Surrogate-model predictions

Within ML-predicted r2SCAN+rVV10, Rh (001) deposited on MgWO4 (010) (wolframite type) (remark: this method failed a lab check: a work of adhesion's change between two substrates) is found to have a work of interfacial separation per unit area of 1 J m⁻².
cubic HfW2 (111)/orthorhombic BaPdS2 (110) was studied in ML-predicted r2SCAN+rVV10 (remark: this method failed a lab check: work of separation), where its interface separation energy equals 3.3 J m⁻².